YNi2Al(0 0 1) surface [Pmma] by ML-RPBE => adsorption energy of H by RPBE -0.46 eV